# Estimates from a network trained on simulations (not simulated directly)

## Sb2Te(0001)/Ba2PbO4(001)
ML-r2SCAN+rVV10 with HSE06 band edges results
remark: this method failed a lab check
ΦBn: 0.2 eV

## MgTe in F-43m, N on Te's site
an ML model of the study of a defect (r2SCAN+rVV10, against HSE06's band edges) results
remark: further charges may be stable
defect formation energy at mid-gap under the most favorable growth conditions: 1.5 eV

## Mg6Zr5Zn15In2Cu24 in P63/mmc
ML-DFT (r2SCAN) results
bulk modulus: 115 GPa

## Zn2HfO4 in Pbam
ML-r2SCAN+rVV10 results
bulk modulus: 171 GPa